A fitted model's guesses for materials that may not exist (not calculations)

## amorphous Hf45Al32Au23 oxide
ML-r2SCAN+rVV10 results
remark: a learned potential made the glass
mass per unit volume: 7.93 g/cm3

## Nd9Gd6Be5Al5S35 (P-4m2), at 300 K
ML-DFT-r2SCAN results
lattice thermal conductivity without isotope scattering: 1.83 W/mK

## Ta7Se12 (C2/m)
ML-r2SCAN+rVV10 results
plasma energy: 1.69 eV

## monoclinic ZnTeO4 (P21/c), neutral oxygen vacancy defect (VO), O-rich
ML-DFT-r2SCAN results
formation energy: 1.97 eV

## tetragonal Co3Ni12Rh (P4/mmm)
ML-DFT-r2SCAN results
K0: 219 GPa

## TbPd4Si2 (Pnma), (410) surface
ML-DFT-r2SCAN results
E_surf: 1.46 J m-2

## orthorhombic BaCaTe2O7 (Ama2), tellurium vacancy defect (VTe), in the growth that favours it most
ML-r2SCAN with HSE06 band edges results
remark: further charges may be stable
midgap formation energy: 4.53 eV

## rhombohedral Y3ZnCd2Pt11 (R3m)
ML-DFT-r2SCAN results
K0: 171 GPa

## bilayer CrSe2
ML-r2SCAN+rVV10 results
remark: this method failed a lab check
W_sep: 0.441 J m-2

## monoclinic Sm4Zr2SnPbO14 (P21)
ML-r2SCAN+U results
mh*: 4.3 mₑ

## RuB2 on Si(001), with segregated S
ML-r2SCAN with HSE06 band edges results
remark: this method failed a lab check
Schottky barrier height for electrons: 0.42 eV

## triclinic Mg5V2Pb3O12 (P-1)
ML-r2SCAN+U results
estimated energy gap: 1.25 eV

## monolayer WSi2N4 on NbC(100)
ML-r2SCAN+rVV10 results
unrelaxed work of separation W_sep: 0.43 J m-2

## crystalline VWN2/a-HfO2, with 7 O/nm² at the interface
ML-DFT-r2SCAN results
remark: a learned potential made the glass
unrelaxed work of separation: 3.77 J m-2

## orthorhombic Ir2Pt6ScSi3 (Cmmm), (310) slab
ML-DFT-r2SCAN results
E_surf: 2.02 J m-2

## trigonal CaCd2O3 (P-3m1)
ML-r2SCAN and HSE06 results
static dielectric constant κ: 14.8

## Cu3Al/a-HfO2
ML-DFT-r2SCAN results
remark: a learned potential made the glass; this method failed a lab check
WF_eff: 3.85 eV

## CsInNpBr6 (P312)
ML-r2SCAN+U+rVV10 results
effective mass of electrons: 28 mₑ

## rhombohedral Tl2Nb3S6 (R32)
ML-DFT-r2SCAN results
formation energy per atom: -1.13 eV per atom

## R-3m RbPrSe2(10-14) on R3m MoS2(0001)
ML-r2SCAN+rVV10 with HSE06 band edges results
remark: 4f levels left out
valence band offset Ev(RbPrSe2) − Ev(MoS2): 0.51 eV

## amorphous Si0.21As0.22Te0.57
ML-r2SCAN+D3 results
remark: a learned potential made the glass
ΔEf: 0.06 eV per atom

## CuAu(101) on YVO4(110) (zircon structure)
ML-r2SCAN+rVV10 with HSE06 band edges results
Schottky barrier height for electrons: 0.45 eV

## BaSiN2 (P63/m)
ML-r2SCAN, averaged at 300 K, over all directions results
avg. mh*: 1.36 mₑ

## tetragonal NaNi2O4 (I41/amd), (110) slab
ML-DFT-r2SCAN results
WF: 4.71 eV